Surrogate-model predictions

Formula; System; Theory; Association energy for Sn_Hf(-2) + Mn_i(0) → Sn_Hf–Mn_i(-2) [eV]
monoclinic HfO2; Sn_Hf-Mn_i complex; estimated HSE06; 0.44